Machine-learning estimates, not calculations

## Ir(001)/VSi-terminated V3Si(001) interface
ML-predicted r2SCAN+rVV10 results
remark: this method has passed no lab check, and failed one on pairs that react
work of interfacial separation per unit area: 6.1 J m⁻²

## ZnF2(101) (P4_2/mnm)/Cs2O(0001) (R-3m) interface
ML-predicted r2SCAN+rVV10 results
interface separation energy: 0.5 J m⁻²

## Na(110)/CoO-terminated PtCoO2(01−11) interface
ML-predicted r2SCAN+rVV10 results
remark: this method has passed no lab check, and failed one on pairs that react
work of interfacial separation per unit area: 1.5 J m⁻²

## IrO2(110) (P4_2/mnm)/Cd(0001) (P6_3/mmc) interface
ML-predicted r2SCAN+rVV10 results
interface separation energy: 1.7 J m⁻²